Machine-learning estimates, not calculations

compound  symmetry  case  theory  remark  result
monoclinic HfO2  -  1NN complex of Ti on the Hf sublattice with the H_i defect  ML-predicted HSE06  shallow levels aren't counted  energy of the 0/-2 transition above the valence band top 4.39 eV
fluorite CeO2  -  nearest-neighbor pair of a Co_i interstitial and magnesium replacing a cerium atom  ML-HSE06  shallow levels aren't counted  ε(0/-1) − E_V 2.75 eV
4H-SiC  -  boron in place of one carbon atom paired with zinc at a carbon site  ML-HSE06  shallow levels aren't counted  transition level above valence band (+1/0) 0.82 eV
zinc-blende GaAs  -  Si_As-C_i complex  ML-predicted HSE06  shallow levels aren't counted  transition level for +1/0 relative to the VBM 0.58 eV
monoclinic ZrO2  P21/c  nearest-neighbour pair of the La_Zr substitutional defect and B substituting for Zr  estimated HSE06  shallow levels aren't counted  transition level above valence band (-1/-2) 1.54 eV
rhombohedral LaAlO3  -  W substituting for Al as a nearest neighbour of a single Ag atom replacing Al  ML-predicted HSE06  shallow levels aren't counted  -1/-2 charge-state transition energy above the VBM 4.77 eV
β-Si3N4  -  cadmium atom occupying a silicon site beside aluminum at a silicon site  ML-HSE06  shallow levels aren't counted  ε(0/-1) referenced to the valence band edge 0.7 eV
cassiterite (SnO2)  -  Ta-on-Sn substitution immediately neighbouring substitutional Ag on the Sn site  ML-estimated HSE06  shallow levels aren't counted  thermodynamic charge transition level (+1/0) from the valence band 0.55 eV
wurtzite GaN  P63mc  vacant Ga site and the Ga monovacancy on neighbouring sites  ML-estimated HSE06  shallow levels aren't counted  E(0/-1) − E_VBM 1.6 eV
θ-Al2O3  C2/m  carbon substituting for oxygen next to tin replacing an aluminum atom  ML-predicted HSE06  shallow levels aren't counted  +4/+3 thermodynamic level (from VBM) 0.93 eV
germanium  -  S on the Ge site next to Te in place of one Ge atom  estimated HSE06  shallow levels aren't counted  ε(+2/0) referenced to the valence band edge 0.65 eV
wurtzite AlN  P63mc  complex of an In_Al substitution and a sulfur atom occupying a nitrogen site  ML-estimated HSE06  shallow levels aren't counted  transition level above valence band (0/-1) 5.5 eV
Hf0.5Zr0.5O2 in hafnia's polar orthorhombic form, with Hf and Zr in alternate (001) planes  -  Ba occupying one Hf site with the Si-on-Hf substitution as its nearest neighbour  estimated HSE06  shallow levels aren't counted  ε(0/-2) − E_V 1.86 eV
rutile GeO2  P42/mnm  one Li atom in place of a host Ge atom as a nearest neighbour of the Be-on-Ge substitution  ML-predicted HSE06  shallow levels aren't counted  transition level above valence band (-3/-4) 2.45 eV
β-Ga2O3  C2/m  Te in place of one O atom beside Li on the Ga site  ML-predicted HSE06  shallow levels aren't counted  transition level above valence band (0/-1) 2.62 eV
Si2N2O  Cmc21  substitutional S on the O site paired with a vacant N site at nearest-neighbour distance  ML-HSE06  shallow levels aren't counted  0/-1 level, VBM-referenced 3.37 eV
InGaZnO4  P2/m  first-neighbour pair formed by Fe at a site normally held by Ga and substitutional B on the Zn site, an ordered alloy  ML-estimated HSE06  shallow levels aren't counted  ε(+2/+1) referenced to the valence band edge 0.13 eV
bulk 2H-WSe2  -  Li replacing a W atom paired with Ta substituting for W  estimated HSE06  shallow levels aren't counted  thermodynamic -2/-3 level above the valence band 1.24 eV
cubic BN  -  1NN complex of the C_N substitutional defect with one F atom in an interstitial position  surrogate HSE06  shallow levels aren't counted  transition level above valence band (0/-2) 3.05 eV
cubic Sc2O3  Ia-3  Ge_Sc-Y_Sc complex  ML-predicted HSE06  shallow levels aren't counted  -1/-3 thermodynamic level (from VBM) 5.44 eV
cubic Y2O3  Ia-3  Y-site Zr next to vanadium at an interstitial site  ML-DFT-HSE06  shallow levels aren't counted  E(4+/3+) - E_VBM 2.06 eV
zinc-blende SiGe  F-43m  Co interstitial paired with a Fe atom at an interstitial site, an ordered alloy  surrogate HSE06  shallow levels aren't counted  +2/+1 level, VBM-referenced 0.16 eV
HfSiO4  I41/amd  substitutional Mg on the Hf site directly beside Sc substituting for Si  estimated HSE06  shallow levels aren't counted  0/-1 charge-state transition energy above the VBM 1 eV
2H-MoS2  -  substitutional Re on the Mo sublattice beside Ba at a Mo site  ML-predicted HSE06  shallow levels aren't counted  thermodynamic charge transition level (+1/0) from the valence band 0.06 eV
rutile TiO2  -  nearest-neighbour configuration of Mn substituting for Ti and Re substituting for Ti  ML-HSE06  shallow levels aren't counted  energy of the 0/-1 transition above the valence band top 2.91 eV
hexagonal La2O3  P-3m1  Al on La's site next to C on La's site  ML-predicted HSE06  shallow levels aren't counted  transition level above valence band (+1/-1) 4.03 eV
α-BeO  -  H atom at an interstitial site beside Ca on the Be site  surrogate HSE06  shallow levels aren't counted  transition level above valence band (-1/-3) 9.51 eV
alpha-quartz SiO2  -  first-neighbour pair formed by Be occupying one Si site and the Be_Si substitutional defect  estimated HSE06  shallow levels aren't counted  thermodynamic -1/-2 level above the valence band 3.42 eV